According to ML-r2SCAN+rVV10, a Ta2O5(110) [C2/c]/NbRuSb(110) [F-43m] junction has an interface dipole of -0.40 eV. At the ML-r2SCAN+rVV10 level, a CuAl(001) [C2/m]/ZnSiO3(110) [C2/c] junction shows an interface dipole of -0.88 eV. At the ML-r2SCAN+rVV10 level, C2/c LaNbO4(010) on P41212 SiO2(001) shows an interface dipole of -2.59 eV. According to ML-r2SCAN+rVV10, R-3m RbSmO2(10-14) on F-43m GaAs(110) has an interface dipole of -2.10 eV. According to ML-r2SCAN+rVV10, a MoP(10-10) [P-6m2]/AgCu2PS4(010) [Pmn21] junction has an interface dipole of 0.42 eV. At the ML-r2SCAN+rVV10 level, an AlP(110) [F-43m]/HfO2(010) [Pbca] junction shows an interface dipole of 0.86 eV. At the ML-r2SCAN+rVV10 level, a Mo2C(101) [Pbcn]/RuAl2(101) [Fddd] junction shows an interface dipole of -0.37 eV. At the ML-r2SCAN+rVV10 level, a BiAlO3(11-20) [R3c]/BaO(100) [Fm-3m] junction shows an interface dipole of 2.22 eV. At the ML-r2SCAN+rVV10 level, a CdTe(110) [F-43m]/ZnF2(110) [P42/mnm] junction shows an interface dipole of -0.73 eV. At the ML-r2SCAN+rVV10 level, an AgAlSe2(110) [I-42d]/B6O(10-11) [R-3m] junction shows an interface dipole of -0.57 eV. At the ML-r2SCAN+rVV10 level, a SnS(100) [Pnma]/Zr3GeO8(103) [I-42m] junction shows an interface dipole of -0.45 eV. At the ML-r2SCAN+rVV10 level, a PdHg(110) [P4/mmm]/Ca3WO6(001) [P21/c] junction shows an interface dipole of 1.55 eV. According to ML-r2SCAN+rVV10, a BaSiF6(11-20) [R-3m]/TaON(11-1) [P21/c] junction has an interface dipole of -0.73 eV. At the ML-r2SCAN+rVV10 level, a Cu2SnS3(010) [Cc]/CdSe(110) [F-43m] junction shows an interface dipole of 0.23 eV. At the ML-r2SCAN+rVV10 level, a PrH2(110) [Fm-3m]/Pb2ZrTiO6(100) [I4mm] [perovskite (110)] junction shows an interface dipole of -1.72 eV. At the ML-r2SCAN+rVV10 level, a Te2SO7(110) [Pmn21]/Sr3V2O8(01-12) [R-3m] junction shows an interface dipole of 1.01 eV.